{"compound": "Ac2GeBr2", "space_group": "P312", "method": "ML-r2SCAN+rVV10", "DOS effective mass m*_DOS (holes) [m_0]": 6.5}
{"compound": "B4H8Cl12O6", "space_group": "P21/c", "method": "ML-r2SCAN+rVV10", "DOS effective mass m*_DOS (holes) [m_0]": 7.8}
{"compound": "Sr2MnRuO6", "space_group": "Cm", "method": "ML-r2SCAN+U", "DOS effective mass m*_DOS (holes) [m_0]": 2.23}
{"compound": "K2SnF4", "space_group": "Cmcm", "method": "ML-r²SCAN", "DOS effective mass m*_DOS (holes) [m_0]": 2.77}
{"compound": "RbGdTaO6", "space_group": "P-31c", "method": "ML-r2SCAN+U", "DOS effective mass m*_DOS (holes) [m_0]": 7.9}
{"compound": "Bi4S3F6", "space_group": "I-43d", "method": "ML-r²SCAN", "DOS effective mass m*_DOS (holes) [m_0]": 5.4}
{"compound": "SnTeSe", "space_group": "P1", "method": "ML-r2SCAN+rVV10", "DOS effective mass m*_DOS (holes) [m_0]": 1.55}
{"compound": "Ce2GeBr2", "space_group": "P-3m1", "method": "ML-r2SCAN+rVV10", "DOS effective mass m*_DOS (holes) [m_0]": 19.4}
{"compound": "C9H14N3O10S3Y", "space_group": "P-1", "method": "ML-r2SCAN+rVV10", "DOS effective mass m*_DOS (holes) [m_0]": 9.1}
{"compound": "AmIBr", "space_group": "P4/nmm", "method": "ML-r2SCAN+rVV10", "DOS effective mass m*_DOS (holes) [m_0]": 16.0}
{"compound": "Na2Zr2CrFeF17", "space_group": "C2/m", "method": "ML-r2SCAN+U", "DOS effective mass m*_DOS (holes) [m_0]": 13.5}
{"compound": "DyCrO4(OH)", "space_group": "P21/c", "method": "ML-r²SCAN", "DOS effective mass m*_DOS (holes) [m_0]": 5.7}
{"compound": "Ba5Ca2Sb4O2", "space_group": "C2/m", "method": "ML-r2SCAN+rVV10", "DOS effective mass m*_DOS (holes) [m_0]": 1.38}
{"compound": "KSr2PaBr8", "space_group": "P2/m", "method": "ML-r2SCAN+rVV10", "DOS effective mass m*_DOS (holes) [m_0]": 16.8}
{"compound": "ordered ZnTe0.25S0.75", "space_group": "P3m1", "method": "ML-r²SCAN", "DOS effective mass m*_DOS (holes) [m_0]": 1.71}
{"compound": "Sr7Li7CdAs8P", "space_group": "P-62m", "method": "ML-r2SCAN+rVV10", "DOS effective mass m*_DOS (holes) [m_0]": 0.91}
{"compound": "Ca2BiNbO6", "space_group": "P4mm", "method": "ML-r²SCAN", "DOS effective mass m*_DOS (holes) [m_0]": 2.54}
{"compound": "K2SnPdS6", "space_group": "Cmcm", "method": "ML-r2SCAN+rVV10", "DOS effective mass m*_DOS (holes) [m_0]": 4.1}
{"compound": "SrCN2", "space_group": "R-3m", "method": "ML-r²SCAN", "DOS effective mass m*_DOS (holes) [m_0]": 3.38}
{"compound": "MnTlGaF6", "space_group": "C2/c", "method": "ML-r²SCAN", "DOS effective mass m*_DOS (holes) [m_0]": 10.0}
{"compound": "TeSO4", "space_group": "Ima2", "method": "ML-r²SCAN", "DOS effective mass m*_DOS (holes) [m_0]": 5.0}
{"compound": "C8H7AuN3OS2", "space_group": "P-1", "method": "ML-r2SCAN+rVV10", "DOS effective mass m*_DOS (holes) [m_0]": 6.9}
{"compound": "H2ScPrO6", "space_group": "R3", "method": "ML-r²SCAN", "DOS effective mass m*_DOS (holes) [m_0]": 9.4}
{"compound": "MgAlO(BO3)", "space_group": "Pmc21", "method": "ML-r²SCAN", "DOS effective mass m*_DOS (holes) [m_0]": 7.8}